A fitted model's guesses for known or invented materials

formula  space group  case  functional  surface formation energy [J/m2]
W3Bi  P63/mmc  (10-11) surface  ML-r2SCAN  0.8
PtGa$_2$Ru$_3$(20-21) surface  P6/mmm, No. 191  -  ML-r2SCAN  1.8
AlNi$_3$Ca$_2$P$_4$(201) surface  P-4m2, No. 115  -  ML-r2SCAN  1.0
Li6Cu2ZnSn3  Imm2  (031) surface  ML-r²SCAN+rVV10  0.9
PdLi$_4$Ge(010) surface  Cmcm, No. 63  -  ML-r2SCAN  0.6
B$_7$HN(021) surface  Pnma, No. 62  -  ML-r2SCAN  2.6
ZrFe3MoN3  C2/c  (201) surface  ML-r2SCAN  1.8
LaZnGa  P-62m  (20-21) surface  ML-r2SCAN  1.1
yttrium zirconate(10-2) surface  C2/c, No. 15  -  ML-r2SCAN  1.0
SnAg(21-30) surface  P6$_3$/mmc, No. 194  -  ML-r2SCAN  0.6
dilanthanum trisulfide(101) surface  Fddd, No. 70  -  ML-r2SCAN  0.5
Pt$_7$Al(110) surface  Fm-3m, No. 225  -  ML-r2SCAN  1.9
SiAs4Se8  F-43m  (100) surface  ML-r²SCAN+rVV10  0.3
dilithium tetrafluoroberyllate(001) surface  Cmcm, No. 63  -  ML-r2SCAN  0.5
Bi$_2$Na$_4$O$_5$(111) surface  C2/c, No. 15  -  ML-r2SCAN  0.4
Ag3In  P4/mmm  (110) surface  ML-r2SCAN  0.8
BiTb4Nb6Tl4C8  P2/m  (001) surface  ML-r2SCAN  0.3
Zr3O  R-3c  (10-11) surface  ML-r2SCAN  2.0
Re$_2$Ti$_4$N(211) surface  Fd-3m, No. 227  -  ML-r2SCAN  2.6
SnBa$_6$SbN$_2$(10-10) surface  P-6m2, No. 187  -  ML-r2SCAN  0.4
GaCuSi$_2$As$_4$(100) surface  I-42m, No. 121  -  ML-r2SCAN  0.8
disodium peroxide(10-11) surface  P6$_3$/mmc, No. 194  -  ML-r²SCAN+rVV10  0.8
CdTiAs(11-23) surface  R-3m, No. 166  -  ML-r2SCAN  0.7
IrZr$_3$(001) surface  P4$_2$/n, No. 86  -  ML-r²SCAN+rVV10  2.1